Values estimated by a neural network for possibly hypothetical materials.

## NaZn2Ga5Te8 [Cc, #9]
ML-HSE06 results
high-frequency dielectric constant: 8.1

## YMn2GaO7 [P21/c, #14]
ML-r²SCAN results
high-frequency dielectric constant: 6.43